# Approximate values from a learned model for real and hypothetical materials

With ML-DFT (r2SCAN), we obtain for ZrNb5Ru6 (P2/m) a density ρ of 10 g/cm^3.